Rough figures, taken from calculations and perturbed at random

beta-Si3N4 (P63/m), C on N's site next to Ge on Si's site | approximate HSE | acceptor ionization energy (-1/0): 1.81 eV
tungstenite (WS2) (No. 194), complex formed by oxygen at the sulfur position and rhenium at the tungsten position (OS–ReW) | approximate HSE (remark: at or just beyond a band edge in HSE06) | acceptor ionization energy (-1/0): 1.43 eV
α-quartz SiO2, complex formed by carbon at the oxygen position and carbon at the silicon position (CO–CSi) | approximate HSE | (+1/+2) thermodynamic transition level above the valence band edge: 2.17 eV
h-BN (P63/mmc), Be on B's site next to Mg on B's site | approximate HSE (remark: Be_B–Mg_B(0) has rearranged away from the named sites; Be_B–Mg_B(-1) has rearranged away from the named sites) | acceptor ionization energy (-1/0): 1.88 eV
cubic Sc2O3 (Ia-3), Mg on Sc's site next to a vacancy of Sc | approximate HSE | acceptor ionization energy (-1/0): 1.66 eV
alpha-Al2O3 (R-3c), Mg on Al's site next to Zr on Al's site | approximate HSE | (-2/-1) thermodynamic transition level above the valence band edge: 8.03 eV
α-Ge, complex formed by a gallium substitutional and a nitrogen substitutional (GaGe–NGe) | approximate HSE | acceptor ionization energy (-1/0): 0.73 eV
zinc-blende GaAs, complex formed by silicon at the arsenic position and zinc at the gallium position (SiAs–ZnGa) | approximate HSE | (-2/-1) thermodynamic transition level above the valence band edge: 0.5 eV
β-Ga2O3, complex formed by chlorine at the oxygen position and nitrogen at the oxygen position (ClO–NO) | approximate HSE | (0/+1) thermodynamic transition level above the valence band edge: 1.84 eV
diamond cubic Si (No. 227), complex formed by a gold substitutional and a carbon substitutional (AuSi–CSi) | approximate HSE (remark: at or just beyond a band edge in HSE06) | (-2/-1) thermodynamic transition level above the valence band edge: 0.97 eV
Si2N2O (Cmc21), P on Si's site next to P on Si's site | approximate HSE | (0/+2) thermodynamic transition level above the valence band edge: 3.25 eV
wurtzite AlN, complex formed by hafnium at the aluminum position and sulfur at the nitrogen position (HfAl–SN) | approximate HSE | (+1/+2) thermodynamic transition level above the valence band edge: 4 eV
wurtzite GaN (No. 186), complex formed by a vacant gallium site and fluorine in an interstitial position (Va_Ga–F_i) | approximate HSE (remark: v_Ga–F_i(0) can rearrange into a lower defect; v_Ga–F_i can rearrange into a lower defect) | acceptor ionization energy (-1/0): 2.3 eV
4H-SiC, complex formed by oxygen at the carbon position and a vacant silicon site (OC–VSi) | approximate HSE | (0/+1) thermodynamic transition level above the valence band edge: 1.07 eV
fluorite CaF2, complex formed by a vacant calcium site and a native fluorine interstitial (Va_Ca–F_i) | approximate HSE | acceptor ionization energy (-1/0): 1.52 eV
monoclinic ZrO2 (P21/c), Mg on Zr's site next to Sr on Zr's site | approximate HSE (remark: the host may rearrange around Mg_Zr–Sr_Zr(0); the host may rearrange around Mg_Zr–Sr_Zr(-2)) | (-2/0) thermodynamic transition level above the valence band edge: 1.15 eV